Calculated results with some random noise added

Crystal & Symmetry & Case & Functional & Remark & Result \\
\hline
wurtzite GaN & - & one Sn atom in place of a host Ga atom with the Sn-on-Ga substitution as its nearest neighbour & approximate HSE06 & - & binding energy associated with Sn_Ga(+1) + Sn_Ga(+1) → Sn_Ga–Sn_Ga(+2) -0.67 eV \\
wurtzite AlN & - & nearest-neighbour configuration of one N atom in an interstitial position and S occupying one N site & approximate HSE06 & the host may rearrange around S_N–N_i(-2) & pair binding energy (S_N(+1) + N_i(-3) → S_N–N_i(-2)) 1.71 eV \\
InGaZnO4 & P2/m & Sn on Ga's site next to a vacancy of O, an ordered alloy & approximate HSE06 & - & binding energy of the +3 complex -1.86 eV \\
hexagonal La2O3 & - & complex of a hafnium atom occupying a lanthanum site and a hydrogen interstitial & approximate HSE06 & - & complex binding energy for total charge 0 0.21 eV \\
monoclinic HfO2 & P21/c & Si_Hf-Zr_Hf complex & approximate HSE06 & - & binding energy (positive if they attract) (between neutral defects) -0.1 eV \\
θ-Al2O3 & C2/m & F substituting for O as a nearest neighbour of F substituting for O & approximate HSE06 & - & complex binding energy for total charge 0 1.49 eV \\
SiO2 & P3221 & Br migration by the interstitial mechanism, α-quartz, charge +1 & approximate r2SCAN & - & migration barrier (along [0 0 1]) 0.72 eV \\
cuprite Cu2O & - & vacant O site immediately neighbouring substitutional N on the O site & approximate HSE06 & - & transition level above valence band (0/-1) -0.24 eV \\
zinc-blende InP & F-43m & 1NN complex of the Mg_In substitutional defect with one Sn atom in place of a host In atom & approximate HSE06 & - & binding energy with pair and constituents neutral 2.19 eV \\
rutile GeO2 & - & V_O vacancy beside As replacing a Ge atom & approximate HSE06 & - & transition level above valence band (+3/+1) 1.69 eV \\
bixbyite In2O3 & - & first-neighbour pair formed by the Zr-on-In substitution and Al substituting for In & approximate HSE06 & - & binding energy (positive if they attract) (between neutral defects) 0.46 eV \\
sinoite (Si2N2O) & - & C_N substitutional defect and C on the N sublattice side by side & approximate HSE06 & - & transition level above valence band (0/-1) 2.33 eV \\
β-Ga2O3 & - & Ti_Ga-Zn_Ga complex & approximate HSE06 & - & ε(+2/+1) − E_V 0.21 eV \\
m-ZrO2 & - & N_O-V_O complex & approximate HSE06 & - & +1/0 level, VBM-referenced 4.35 eV \\
NiSi2 & Fm-3m & Ti_Ni with a neighbouring V_Ni, fluorite-type & approximate r2SCAN & In r2SCAN the search met a form with two or more host atoms on other elements' sites, 1.3 eV under the path's top; The r2SCAN search in 96 sites also met a path whose top is at only about 2.2 eV & activation energy for migration (at least along [1 0 1]) 2.66 eV \\
Si & Fd-3m & diffusing W interstitials in charge state 0, diamond-cubic & approximate HSE06 & At the highest saddle the closed shell isn't the lowest electronic state; If the spin changes on the way, to 2 unpaired electrons, the barrier in r2SCAN could be as low as 2.33 eV; If the spin changes on the way, to 2 unpaired electrons, the barrier in HSE06 could be as low as 2.27 eV; If the spin changes on the way, to 4 unpaired electrons, the barrier in r2SCAN in the smaller cell could be as low as 2.49 eV & long-range migration barrier (in all three dimensions) 2.55 eV \\
h-BN & - & Si atom occupying a B site & approximate HSE06 & - & E(+1/0) − E_VBM 4.3 eV \\
bixbyite Y2O3 & - & Ca-on-Y substitution next to one Si atom in place of a host Y atom & approximate HSE06 & - & distance of the +1/0 level below the conduction band 4.44 eV \\
Hf0.5Zr0.5O2 in hafnia's polar orthorhombic form, with Hf and Zr in alternate (001) planes & - & single Y atom replacing Hf and Sr occupying one Hf site side by side & approximate HSE06 & the host may rearrange around Sr_Hf–Y_Hf(+1) & +1/0 charge-state transition energy above the VBM 0.57 eV \\
diamond-cubic Ge & - & Si at a site normally held by Ge and the N_Ge substitutional defect on neighbouring sites & approximate HSE06 & - & pair binding energy (N_Ge(0) + Si_Ge(0) → N_Ge–Si_Ge(0)) 0.14 eV \\
4H-SiC & - & substitutional N on the C sublattice diffusing with a C vacancy [+2], unpaired electrons: 1 & approximate r2SCAN & - & activation energy for migration (within the (0 0 1) plane) 3.96 eV \\
rutile SnO2 & - & aluminum at a tin site paired with aluminum on the tin site & approximate HSE06 & - & charge-conserving binding energy for Al_Sn(0) + Al_Sn(0) → Al_Sn–Al_Sn(0) 0.04 eV \\
cubic BAs & F-43m & Be substituting for B adjacent to Be occupying one B site & approximate HSE06 & - & 0/-1 level relative to the VBM -0.27 eV \\
rhombohedral LaAlO3 & R-3c & Ca_La-V_Al pair & approximate HSE06 & the host may rearrange around Ca_La–v_Al(0) & 0/-4 level relative to the VBM 1.81 eV \\
rock-salt MgO & - & nearest-neighbor pair of Sc at a Mg site and F on the O site & approximate HSE06 & - & charge-neutral pair binding energy 0.24 eV \\
zinc-blende GaP & - & nearest-neighbor pair of Mg at a Ga site and Cd replacing a Ga atom & approximate HSE06 & - & fixed-charge binding energy for Cd_Ga(-1) + Mg_Ga(-1) + 2 h⁺ → Cd_Ga–Mg_Ga(0) -0.04 eV \\
zinc-blende GaAs & - & As in place of one Ga atom next to a Cu atom occupying a Ga site & approximate HSE06 & at or just beyond a band edge in HSE06 & -1/-2 level below the conduction band minimum 0.2 eV \\
2H-WS2 & - & Cl_S-O_S complex & approximate HSE06 & - & transition level above valence band (+1/0) 1.07 eV \\
beta-Si3N4 & P63/m & complex of a C_N substitution and the N vacancy & approximate HSE06 & C_N–v_N(-4) may not be converged; at or just beyond a band edge in HSE06 & transition level above valence band (-3/-4) 6 eV \\